Machine-learned estimates follow: all values approximate what the named method would give, and none is a calculation or measurement. Some random noise has been added.

The ML-estimated HSE06 number for the binding energy of the added interstitial of interstitial Na held at the Ge2V complex in diamond cubic Si (remark: all defects neutral) is 2.3 eV.
Using ML-estimated HSE06, we find that the pairing energy for neutral pair from neutral constituents (positive means attraction) for Zn on Si's site next to interstitial Ni in zinc-blende SiGe (F-43m, an ordered alloy) is about 1.42 eV.
If you need the interfacial work of separation (both surfaces relaxed, impurity retained by the one that binds it more strongly) for a film of RuAl(110) on tungsten carbide-type MoC(10$\bar{1}$0) with 8.2e14 F atoms per square centimetre at the interface (remark: this method has passed no lab check, and failed one on pairs that react), ML-estimated r²SCAN+rVV10 gives 0.8 J/m^2.
If you need the E<sub>bind</sub> (neutral pair from neutral constituents, positive = bound) for Mg incorporated on the Ge sublattice neighboring Co in an interstitial position (Mg<sub>Ge</sub>–Co<sub>i</sub>) in zinc-blende SiGe (atomically ordered alloy), ML-estimated HSE06 gives 1.9 eV.
The ML-estimated HSE06 data give the E<sub>bind</sub> for neutral defects (positive if bound) for a Ni–F defect pair (Ni<sub>i</sub>–F<sub>Si</sub>) in zinc-blende SiGe (an ordered alloy) as about 1.55 eV.
The work of separation for Cu(001) bonded to rock salt-type ZrC(110) with C at 14.1 atoms per nm² in between (remark: this method has passed no lab check, and failed one on pairs that react), according to ML-estimated r²SCAN+rVV10, is 1.8 J/m^2.
According to ML-estimated HSE06, the E_bind (> 0 is attractive) for neutral pair from neutral constituents for H on Si's site next to Sc on Si's site in diamond cubic Si (Fd-3m) equals about 3.0 eV.
Within the ML-estimated HSE06 approximation, the incremental interstitial binding energy for α-Ge containing the Pd interstitial attached to the vacancy-dopant cluster As4V (remark: all defects neutral) takes the value about 2.21 eV.
Using ML-estimated HSE06, we find that the pair binding energy (neutral pair from neutral constituents, isolated defects minus complex) for interstitial Co next to interstitial vanadium in 2H-WS2 (P63/mmc) is 1.3 eV.
For the As–Ca complex (As_Ge–Ca_Ge) in zinc blende SiGe (an ordered alloy), the E_bind for neutral pair from neutral constituents (positive = bound) expected from ML-estimated HSE06 is 1.5 eV.
Here the binding energy (positive if they attract) (between neutral defects) for Mn on Ge's site next to interstitial Mn in zinc-blende SiGe (F-43m, an ordered alloy) is given by ML-estimated HSE06 as 2.4 eV.
At the ML-estimated r²SCAN level, the interfacial segregation energy for the Ta$_{2}$Co/Si(100) heterointerface hosting P occupying one Si site (remark: an idealized interface) is -0.76 eV.
The ML-estimated r²SCAN functional places the dopant segregation energy (best interface site relative to the semiconductor interior, negative if the interface is preferred) for one F atom in an interstitial position at the interface between Ti$_{2}$In$_{5}$ and Si(100) (remark: an idealized interface) at -1.96 eV.
The entry for the Al(111)/antifluorite-type Li$_{2}$O(111) interface with 6.3 Cl atoms per square nanometre (remark: not checked against measurements) records the ML-estimated r²SCAN work of adhesion (energy per area to part the interface into relaxed surfaces, leaving the impurity where the energy is lower) as 0.4 J/m^2.
Checked the ML-estimated r²SCAN+rVV10 impurity-modified work of separation for the interface between Pt(111) and Ga-terminated 211 MAX-type Ti$_{2}$GaC(0001) containing a sheet density of 1.4e15 C atoms per cm² (remark: this method has passed no lab check, and failed one on pairs that react) and got 1.4 J/m^2.
If ML-estimated r²SCAN is used for an interface between VN and Si(111) containing a single Co interstitial (remark: an idealized interface), the resulting interface segregation energy (referenced to the dopant inside the semiconductor, negative if the best interface site attracts it) is about -0.5 eV.
The binding energy (positive if they attract) (between neutral defects) for the (N_{O} + Na_{i}) complex in rutile GeO2 (P4_2/mnm, tetragonal), according to ML-estimated HSE06, is 2.5 eV.
